Machine-learning estimates, not calculations

When the Li_i defect directly beside one N atom in an interstitial position in monoclinic HfO2 is calculated with surrogate HSE06, the association energy for Li_i(+1) + N_i(-1) → Li_i–N_i(0) is 0.64 eV.
When a single Co interstitial in the first coordination shell of one B atom in place of a host C atom in 3C-SiC (F-43m) is calculated with ML-predicted HSE06, the energy lowering upon pairing, B_C(-1) + Co_i(+1) → B_C–Co_i(0) is 1 eV.